Output of a DFT surrogate (not simulated directly)

formula & space group & method & result \\
\hline
Mg$_{2}$Rh$_{3}$Sc & #164 & ML-r²SCAN & density of states at the Fermi level 0.427 per eV per atom \\
Y3Cr3Rh7Se18O & P-1 & ML-r²SCAN & calculated density 6.68 g cm⁻³ \\